Estimated by a model fitted to DFT

1. Cr(110)/berlinite-structured GaPO4(01−12) stack: ML-r²SCAN+rVV10 (remark: this method failed a lab check: a work of adhesion's change between two substrates) interfacial cleavage energy 1.8 J/m2
2. P-3m1 Sc2C(0001) on R-3c CaCO3(10-11): ML-r²SCAN+rVV10 (remark: this method failed a lab check: work of separation) work of separation (WoS) 1.06 J/m2
3. Mg(0001) on TaN-ended Ta2N(11−21) (ε-Fe2N structure): ML-r²SCAN+rVV10 (remark: this method has passed no lab check, and failed one on pairs that react) interfacial cleavage energy 2.54 J/m2
4. Im-3m V(100)/P6222 NbGe2(10-10): ML-r²SCAN+rVV10 work of separation (WoS) 3.85 J/m2
5. R-3c Ti2O3(0001)/F-43m CdTe(111)B: ML-r²SCAN+rVV10 (remark: this method failed a lab check: work of separation) work of separation (WoS) 0.48 J/m2
6. Pm-3m FeNi3(110)/R-3m PdCoO2(01-12): ML-r²SCAN+rVV10 work of separation (WoS) 2.88 J/m2
7. P213 RhSi(110)/Cmce CoGe2(201): ML-r²SCAN+rVV10 work of separation (WoS) 2.56 J/m2
8. Co(0001) on VSi-ended V3Si(001) (A15 structure): ML-r²SCAN+rVV10 (remark: this method has passed no lab check, and failed one on pairs that react) interfacial cleavage energy 4.69 J/m2